Estimates from a network trained on simulations.

When ZnNiPO6 in #147 is calculated with ML-r2SCAN+U, the electron effective mass is 5 m₀.
When CsC2N3 in #176 is calculated with ML-r²SCAN, the electron effective mass is 1.0 m₀.
We ran ML-r2SCAN+rVV10 on N16H14O5 in #2 and found that its electron effective mass is 16 m₀.
We ran ML-r²SCAN on MgZnBeO3 in #61 and found that its electron effective mass is 0.4 m₀.
We ran ML-r2SCAN+rVV10 on ZnC4O4·2H2O in #14 and found that its electron effective mass is 5 m₀.
When Rb2Na7FeOs3F27 in #1 is calculated with ML-r²SCAN, the electron effective mass is 36 m₀.
We ran ML-r2SCAN+U+rVV10 on TeMn2O6 in #12 and found that its electron effective mass is 2.0 m₀.
We ran ML-r2SCAN+rVV10 on NbO2Br in #62 and found that its electron effective mass is 0.9 m₀.
When RbMnTiCl6 in #15 is calculated with ML-r2SCAN+U+rVV10, the electron effective mass is 17 m₀.
We ran ML-r2SCAN+rVV10 on C9H9NO2S in #2 and found that its electron effective mass is 6 m₀.
We ran ML-r2SCAN+rVV10 on LiMg2GaTe4 in #82 and found that its electron effective mass is 0.5 m₀.
When Rb2Re3S6 in #156 is calculated with ML-r²SCAN, the electron effective mass is 2.6 m₀.